The numbers that follow are not calculations or measurements: all are machine-learned estimates of what the specified method would give. Some random noise has been added.

In ML-predicted HSE06, the complex binding energy for neutral defects (energy cost of separating the pair) associated with interstitial H next to interstitial Mn in 2H-MoS2 (P63/mmc) is about 1.9 eV.
We report the ML-predicted HSE06 binding energy Eb (positive if bound) for neutral defects for the Si–Ta complex (Si_Se–Ta_Zn) in zinc selenide (ZnSe) as 3.38 eV.
Estimated pair dissociation energy (energy needed to split the neutral pair into isolated neutral defects) for the nearest-neighbour configuration of phosphorus on the Se sublattice and an adsorbed manganese atom in monolayer WSe2 (ML-predicted HSE06): about 1.99 eV.
Using ML-predicted HSE06, we find that the defect-pair binding energy (all species neutral, positive for attraction) for a pair of adjacent defects in monolayer MoTe2 comprising an extra zinc atom on the monolayer and a single titanium adatom is 1.62 eV.
If ML-predicted HSE06 is used for a single lithium adatom captured by the Mo vacancy in monolayer MoSe2, the resulting pair binding energy (neutral charge states, negative if unbound) is 3.0 eV.
Property: defect-pair binding energy; system: the V_Mo defect in the first coordination shell of an added tantalum atom on top of the layer in monolayer MoTe2 (remark: all defects neutral); ML-predicted HSE06 value: 4.28 eV.
For reference, the ML-predicted HSE06 binding energy (positive if they attract) (between neutral defects) for $\mathrm{Mo_{i}}$-$\mathrm{Na_{Al}}$ in 2H-AlN is 6.3 eV.
For a system consisting of a B substitutional on In adjacent to a C interstitial defect in ZB InP, the ML-predicted HSE06 binding energy E_b (energy cost of separating the pair) for neutral pair from neutral constituents is about 1.9 eV.
The ML-predicted HSE06 data give the binding energy (positive if they attract) (between neutral defects) for the barium-aluminum pair (Ba_Hf–Al_i) in ZrHfO4 (#7, ordered alloy structure) as about 5.8 eV.
Note on the Au–Ba complex (AuGa–BaGa) in CuAu-type In₀.₅Ga₀.₅As (ordered alloy phase): binding energy Eb (positive means attraction) for neutral defects with ML-predicted HSE06 is 0.3 eV.
The ML-predicted HSE06 prediction for the complex binding energy for neutral defects (isolated defects minus complex) of the Naᵢ-Nb_Si complex in zircon-type hafnium silicate is about 0.1 eV.
For a zinc substitutional on aluminum neighboring a cadmium substitutional on aluminum in AlN (aluminum nitride), we find the ML-predicted HSE06 binding energy (positive if they attract) (between neutral defects) to be about 0.63 eV.
For the complex binding energy (neutral defects, positive = bound) of the P_As–N_i center in cubic BAs, ML-predicted HSE06 yields 1.21 eV.
In the case of the Ru–Cd complex (Ru_In–Cd_In) in bixbyite In2O3 (#206), the E_bind for neutral pair from neutral constituents (positive means attraction) from ML-predicted HSE06 is about 1.0 eV.
